{"formula": "G-phase Al16Ni7Zr6", "xc": "ML-r2SCAN", "plasma frequency [eV]": 2.4}
{"formula": "IrRhBa2N2", "sg": "Pmmm", "xc": "ML-r2SCAN", "plasma frequency [eV]": 5.1}
{"formula": "MnRbP2Se7", "sg": "C2", "xc": "ML-r²SCAN+rVV10", "plasma frequency [eV]": 1.0}
{"formula": "Rh2Sc5", "sg": "Cmmm", "xc": "ML-r2SCAN", "plasma frequency [eV]": 2.1}
{"formula": "Zn4Ag2Mg3", "sg": "C2/m", "xc": "ML-r2SCAN", "plasma frequency [eV]": 6.9}
{"formula": "Ba5Ga2As", "sg": "I4/mcm", "xc": "ML-r2SCAN", "plasma frequency [eV]": 1.4}
{"formula": "Cd3KRb4F12", "sg": "P-6m2", "xc": "ML-r2SCAN", "plasma frequency [eV]": 0.6}
{"formula": "GaZn5Ca12", "sg": "Immm", "xc": "ML-r2SCAN", "plasma frequency [eV]": 2.2}
{"formula": "PdYSb2", "sg": "P3", "xc": "ML-r2SCAN", "plasma frequency [eV]": 3.1}
{"formula": "Ni5Rh2La5", "sg": "C2/m", "xc": "ML-r2SCAN", "plasma frequency [eV]": 2.4}
{"formula": "ordered ZrIn0.5Al0.5", "sg": "P4/mmm", "xc": "ML-r2SCAN", "plasma frequency [eV]": 5.0}
{"formula": "Fe5GePd2", "sg": "I4/mcm", "xc": "ML-r2SCAN", "plasma frequency [eV]": 4.4}